| compound | space group | system | method | remark | result |
|---|---|---|---|---|---|
| lithium zinc chloride (Li2ZnCl4) | #62 | - | ML-r2SCANh | without LO-TO splitting | highest zone-center phonon 368 cm⁻¹ |
| C30H24N4 | #2 | - | ML-r2SCAN+rVV10 | - | hole mass 7 m_e |
| (10-11)-oriented F3GeH4RbSr surface | #150 | - | ML-r2SCAN+rVV10 | - | surface energy 0.3 J/m² |
| PbGe0.5Hf0.5O3/YIn0.5Sc0.5O3 heterojunction, coherently strained to (001)-oriented KTa0.25Sb0.75O3 | - | - | an ML model of a dielectric-dependent hybrid + SOC | this method failed a lab check | hole barrier from the first layer into the second 0.8 eV |
| elemental chromium (Cr) | #194 | dilute limit of Mn doping | ML-r²SCAN | - | heat of solution from its element 0.2 eV |
| trigonal Ge2As2Te5 (0001)/tetragonal ZrO2 (100) interface, coincidence cell 2 | - | - | ML-r2SCAN+rVV10 | this method failed a lab check | work of separation 0.4 J/m² |
| Mo (110)/Ca-terminated orthorhombic perovskite-type CaSnO3 (010) stack | - | - | ML-r2SCAN+rVV10 with HSE06 band edges | - | electron barrier 0.1 eV |
| La6Sb3SeTe2 | #12 | - | ML-r2SCAN+rVV10 | - | formation energy -1.8 eV per atom |